Estimates for ideal, clean interfaces

Pa-3 PdSb2(100) on R-3m As(0001) | ML-r2SCAN+rVV10 | work of separation 0.4 J m-2